| crystal | symmetry | case | method | remark | result |
|---|---|---|---|---|---|
| glassy ZrAlYOxNy (Zr:Al:Y = 38:36:26, O:N = 44:56) | - | - | ML-r²SCAN with HSE06's shift | a learned potential made the glass; this method failed a lab check | predicted Tauc gap 3.31 eV |
| LiBeAl2Sb3 | C2/c, #15 | - | ML-r2SCAN meta-GGA | - | mean electron effective mass 0.39 electron masses |
| BaAgAlTe2Se | Cmcm | - | ML-r²SCAN+rVV10 | - | bulk modulus 38.3 GPa |
| Ti3Nb3Sn2 | R32, #155 | - | ML-r2SCAN meta-GGA | - | formation energy -0.26 eV per atom |
| glassy Si0.78Al0.18Ca0.04O1.87 | - | - | ML-r²SCAN+rVV10 | a learned potential made the glass | formation energy -3.02 eV/atom |
| interface of In0.875Ga0.125As0.4375P0.5625 with In0.3125Al0.6875As0.5Sb0.5 on a (001) InAs substrate | - | - | ML-HSE06 + spin-orbit coupling | this method failed a lab check | hole barrier from the first layer into the second -0.17 eV |
| LaTiZn5B2Ir3 | Pm, #6 | - | ML-DFT (PBEsol) | - | resistivity at 300 K 47 μΩ cm |
| Li2TaNbO6 | R3, #146 | Mo_Ta | an ML model of the study of a defect (r²SCAN, against HSE06's band edges) | further charges may be stable | defect's formation energy in mid-gap, under the growth that favours it -0.59 eV |
| Rb2Sc2SnPo6 | C2/m | - | ML-r²SCAN+rVV10 | - | mean electron effective mass 0.51 electron masses |
| Sr3Ho2O6 | R-3, #148 | - | ML-HSE06 hybrid DFT | - | formation energy -3.18 eV per atom |
| ScW2Re2O4(10-13) surface | P63mc, #186 | - | ML-r2SCAN meta-GGA | - | surface energy 1.91 J/m² |
| Ta(110) on BaO-ended BaTiO3(001) (cubic perovskite structure) | - | - | ML-r²SCAN+rVV10 with HSE06 band edges | - | electron barrier -0.15 eV |
| CaPdGeN | P4/nmm, #129 | - | ML-r2SCAN meta-GGA | - | bulk modulus 108 GPa |
| K2TlAlSi4(11-1) surface | Pc, #7 | - | ML-r2SCAN meta-GGA | - | surface energy 0.52 J/m² |
| ScHfVSiO8 | I-4m2 | - | ML-r2SCAN meta-GGA | - | predicted band gap 2.58 eV |
| Ag3NbSe2S2 | Cmm2 | Nb on Ag's site | ML-r²SCAN+rVV10 with HSE06 band edges | further charges may be stable | transition level above valence band (0/-1) 2.01 eV |
| LiMgN | P21/c | Li on Mg's site | ML-DD-RSH-CAM | further charges may be stable | transition level above valence band (+1/0) 0.65 eV |
| indium monophosphide | F-43m, #216 | Sn_In | ML-r²SCAN+rVV10 with HSE06 band edges | further charges may be stable | transition level above valence band (+1/0) 1.39 eV |
| Hf3Si2 on top of AlGaN2(0001) | - | - | ML-r²SCAN with HSE06 band edges | this method failed a lab check | electron barrier 0.76 eV |
| AgCdGeSe3 | Cm, #8 | - | ML-r²SCAN+rVV10 | - | shear modulus 11.4 GPa |
| BaSr4Ga2O8 | I4/mmm, #139 | Ba_Ga | ML-r²SCAN with HSE06 band edges | further charges may be stable | transition level above valence band (0/-1) 1.41 eV |
| interface of In0.1875Ga0.8125As0.5Sb0.5 with In0.1875Al0.3125Ga0.5As on a (001) GaAs substrate | - | - | ML-HSE06 + spin-orbit coupling | this method failed a lab check | electron barrier from the first layer into the second 0.07 eV |
| Ca4P2Se | Fd-3m, #227 | - | ML-r²SCAN+rVV10 | - | mean electron effective mass 0.55 electron masses |
| film of hexagonal Ru(0001) on rhombohedral KDyS2(0001) | - | - | ML-r²SCAN+rVV10 with HSE06 band edges | this method failed a lab check; 4f levels left out | electron barrier 2.95 eV |
| NaBa4Ge3S10Br | P63/m | - | ML-r²SCAN+rVV10 | - | mean electron effective mass 0.67 electron masses |
| YCu2Ge | Cmcm, #63 | V_Ge^{0}, germanium chemical potential at its upper limit | ML-r2SCAN meta-GGA | - | formation energy 2.53 eV |
| Sc2ZnNi6 | C2/m, #12 | - | ML-r2SCAN meta-GGA | - | plasma frequency 3.21 eV |
| a-Dy0.6Al0.4O1.5 on top of 4H-SiC | - | - | ML-r²SCAN with hybrid band edges | a learned potential made the glass; this method failed a lab check; 4f levels left out | electron barrier 0.51 eV |
| glassy La0.71S0.29 | - | - | ML-r²SCAN+rVV10 | a learned potential made the glass | density 5.85 g/cm³ |
| Ba4In3Ga | P321 | - | ML-r2SCAN meta-GGA | - | predicted band gap 0.00 eV |
| Ti3NbGe4(103) surface | I4/mmm, #139 | - | ML-r2SCAN meta-GGA | - | work function 4.18 eV |
| Mo in an hcp Co matrix (T = 750 K) | - | - | ML-r2SCAN meta-GGA | - | free energy of segregation to grain boundaries -0.25 eV |